MgNi2F6 [P4_2/mnm] by ML-r²SCAN+U -> bulk modulus B 119 GPa
C8H18O4S4 [C2/c] by ML-r²SCAN+U and HSE06 -> highest polar LO phonon frequency 3260 cm⁻¹